Estimates for ideal, clean interfaces

We ran ML-r²SCAN+rVV10 on a cubic Laves phase NdPt$_{2}$(110)/cubic Laves phase HfMo$_{2}$(110) junction and found that its W$_{sep}$ is 4.77 J m-2.
We ran ML-r²SCAN+rVV10 on a monoclinic hafnium triselenide (10$\bar{1}$)/monoclinic AlGa$_{3}$N$_{4}$(010) [wurtzite (11-20)] junction and found that its W$_{sep}$ is 0.51 J m-2.